Approximate values: calculated results with some random noise added.

If you need the binding energy Eb for V_{Sn}^{-3} + H_{i}^{+1} → (V_{Sn}-H_{i})^{-2} (positive if bound) for a H–vacancy defect pair (H_{i}–V_{Sn}) in rutile SnO2 (P42/mnm) (remark: v_Sn–H_i can rearrange into a lower defect; v_Sn can rearrange into a lower defect), approximate PBE0 gives 3.34 eV.
The Ec(Mo0.5W0.5Se2) - Ec(WTe2) for a MoxW1−xSe2 (x = 0.5)/WTe2 van der Waals heterostructure, according to approximate r2SCAN+rVV10 with HSE06 band edges, is about 0.30 eV.
Approximate r2SCAN with HSE06 band edges puts the ΦBn for the Ni2Si/Si(110) metal-semiconductor junction, with interfacial Sb (remark: this method failed its lab check) at about -0.33 eV.
The entry for ZrSSe on MoSSe (remark: this method failed a lab check: barrier for holes) records the approximate r2SCAN+rVV10 with HSE06 band edges Ev(MoSSe) - Ev(ZrSSe) as 0.70 eV.
[approximate r2SCAN] The minimum energy found with respect to the nearest pair for charge 0 and defect–defect distance 4.52 Å for S on Si's site next to Zn on Si's site in diamond cubic Si (Fd-3m) is 1.2 eV.
At the approximate r2SCAN level, the solute segregation energy ΔE_seg referenced to a bulk-like site in Si for Sn in place of Si at the interface of GaP on Si(001) (1.69×10¹⁴ per cm²) is about -0.1 eV.
Result for a vacancy–Sr defect pair (V_{O}–Sr_{Hf}) in ordered Hf0.5Zr0.5O2 (Pc, modeled as an ordered alloy), approximate r2SCAN level, binding energy Eb for Sr_{Hf}^{-2} + V_{O}^{+1} → (Sr_{Hf}-V_{O})^{-1} (positive if bound): about 1.42 eV.
The approximate r2SCAN result for the free energy of solute segregation to grain boundaries of Ir solute in Pd at 400 K is about -0.01 eV.
